Estimates, from a fitted model

ML-estimated enthalpy of formation from the elements [eV per atom]:
orthorhombic Ga4CO4 (#36): -1.7
tetragonal Nd5Ga3 (#130): -0.55
RbBiCl4: -1.5
La5TaIn2O13: -3.3
YIO: -3.0
Cu11Bi3: 0.07
Mg0.84Zn0.16O: -2.9
CoBrO4: -0.43
BaGeS3: -1.4
V6In2O: -0.52
SnP2: -0.13
hexagonal EuPt3 (#194): -0.76
InPb2Cu: 0.01
Sn2SeI2: -0.43
Tm0.46Zr0.54Ga2: -0.63
TiGaSn2: -0.33
MgGeNi2Se2O11: -1.4
rhombohedral AgErO2 (#166): -2.5
SiMg2H2O5: -2.6
BiS0.63Se0.37I: -0.39
AuIO: -0.11
orthorhombic K2MnO2 (#71): -1.7
MnWS4: -0.74
Sm3Te2: -1.4